Os(0001) in contact with CoSi2(111) (fluorite type) by ML-r2SCAN+rVV10 (remark: this method failed a lab check) => separation work 4.35 J m-2
amorphous Si48Al33Sr19 oxynitride with 34% N by an ML model of a learned potential => ρ 3.17 g/cc
Mo alloyed with Ru (T = 600 K) by ML-r2SCAN => Gibbs energy of GB segregation -0.95 eV
InP/In0.0625Al0.25Ga0.6875As0.75P0.25 on Si0.375Ge0.625(001) by ML-HSE06 + spin-orbit coupling (remark: this method failed a lab check) => Ec(In0.0625Al0.25Ga0.6875As0.75P0.25) - Ec(InP) 0.40 eV
F-43m LiAlSi(110) on P63/mmc CuScO2(10-10) by ML-r2SCAN+rVV10 (remark: this method failed a lab check) => ideal work of separation (W_sep) 1.07 J m-2
Ge47Te22Ga18S13 glass by ML-r2SCAN+rVV10 (remark: a learned potential made the glass) => elastic modulus 52.6 GPa
ZnNiTiO4 in P4122, neutral O vacancy, O-rich by ML-r2SCAN+U => formation enthalpy 5.00 eV
LaAs2Zn (100) in Pmma by ML-RPBE => RPBE-calculated oxygen adsorption energy ΔE_O* -0.66 eV